Surrogate-model predictions

When the cubic ScAl$_3$(100)/monoclinic CuAl(10$\bar{1}$) interface is calculated with ML-estimated r2SCAN+rVV10, the work of separation W$_{sep}$ is 2.41 J/m².
When the CsCl-type TbZn(100)/tetragonal ZnGeAs$_2$(100) interface is calculated with ML-estimated r2SCAN+rVV10 (remark: this method failed a lab check: work of separation), the work of separation W$_{sep}$ is 2.73 J/m².
When I-4 Ni3P(110) on P63/mmc PtSb(10-11) is calculated with ML-estimated r2SCAN+rVV10, the work of separation W$_{sep}$ is 2.34 J/m².
We ran ML-estimated r2SCAN+rVV10 on Al(001) on Ta-ended Ta2N(10−11) (ε-Fe2N structure) (remark: this method has passed no lab check, and failed one on pairs that react) and found that its work of separation W$_{sep}$ is 3.94 J/m².
When the rhombohedral LaCuO$_3$(11$\bar{2}$0)/C15 HfMo$_2$(100) interface is calculated with ML-estimated r2SCAN+rVV10, the work of separation W$_{sep}$ is 5.2 J/m².
When the Bi$_2$O$_3$($\bar{1}$01) (bismite type)–CuAu(101) interface is calculated with ML-estimated r2SCAN+rVV10 (remark: this method failed a lab check: a work of adhesion's change between two substrates), the work of separation W$_{sep}$ is 0.86 J/m².
When the tetragonal YSi$_2$(001)/tetragonal InGaSb$_2$(001) [zincblende (100)] interface is calculated with ML-estimated r2SCAN+rVV10 (remark: this method failed a lab check: work of separation), the work of separation W$_{sep}$ is 0.94 J/m².
When Imm2 Cu2GeTe3(101) on P-6m2 MoP(10-11) is calculated with ML-estimated r2SCAN+rVV10, the work of separation W$_{sep}$ is 1.97 J/m².
We ran ML-estimated r2SCAN+rVV10 on the rock-salt PaAs(100)/A15 Nb$_3$Au(100) interface and found that its work of separation W$_{sep}$ is 2.85 J/m².
When the cubic Xe(111)/cubic Si(110) interface is calculated with ML-estimated r2SCAN+rVV10, the work of separation W$_{sep}$ is 0.19 J/m².
We ran ML-estimated r2SCAN+rVV10 on P4/mmm NbRu(111) on Fm-3m InTe(110) and found that its work of separation W$_{sep}$ is 2.65 J/m².
We ran ML-estimated r2SCAN+rVV10 on the cubic TiRu(100)/fluorite CaF$_2$(110) interface (remark: this method failed a lab check: work of separation) and found that its work of separation W$_{sep}$ is 0.87 J/m².
We ran ML-estimated r2SCAN+rVV10 on the rhombohedral B$_{13}$C$_2$(01$\bar{1}$5)/tetragonal V$_3$B$_2$(100) interface and found that its work of separation W$_{sep}$ is 4.85 J/m².
We ran ML-estimated r2SCAN+rVV10 on the bcc W(111)/orthorhombic CuSbS$_2$(001) interface (remark: this method failed a lab check: work of separation) and found that its work of separation W$_{sep}$ is 3.21 J/m².
We ran ML-estimated r2SCAN+rVV10 on the Sn-ended Ti$_2$SnC(0001) (211 MAX type)–Ga(010) interface (remark: this method has passed no lab check, and failed one on pairs that react) and found that its work of separation W$_{sep}$ is 1.72 J/m².
When the hexagonal NbB$_2$(10$\bar{1}$1)/B2 HoRh(111) interface is calculated with ML-estimated r2SCAN+rVV10, the work of separation W$_{sep}$ is 3.35 J/m².
When the orthorhombic TiSi(210)/scheelite-type ZrGeO$_4$(001) interface is calculated with ML-estimated r2SCAN+rVV10 (remark: this method failed a lab check: work of separation), the work of separation W$_{sep}$ is 1.51 J/m².
We ran ML-estimated r2SCAN+rVV10 on the orthorhombic PtSi(011)/cubic ZrRu(100) interface and found that its work of separation W$_{sep}$ is 4.04 J/m².
We ran ML-estimated r2SCAN+rVV10 on I41/a HfGeO4(001) on I4/mmm Ca4Sb2O(001) and found that its work of separation W$_{sep}$ is 0.68 J/m².
When the CsCl-type NdCd(100)/tetragonal Cu$_2$CdSiTe$_4$(001) interface is calculated with ML-estimated r2SCAN+rVV10 (remark: this method failed a lab check: work of separation), the work of separation W$_{sep}$ is 2.15 J/m².
We ran ML-estimated r2SCAN+rVV10 on the monoclinic NbSb$_2$(20$\bar{1}$)/hexagonal C(0001) interface and found that its work of separation W$_{sep}$ is 0.35 J/m².
We ran ML-estimated r2SCAN+rVV10 on the C49 ZrSi$_2$(010)/cubic TiRu(111) interface and found that its work of separation W$_{sep}$ is 5.15 J/m².
When the B2 HoRh(111)/rhombohedral AlF$_3$(0001) interface is calculated with ML-estimated r2SCAN+rVV10 (remark: this method failed a lab check: work of separation), the work of separation W$_{sep}$ is 1.73 J/m².
We ran ML-estimated r2SCAN+rVV10 on the tetragonal Ni$_2$B(101)/tetragonal MnPd(001) interface and found that its work of separation W$_{sep}$ is 3.93 J/m².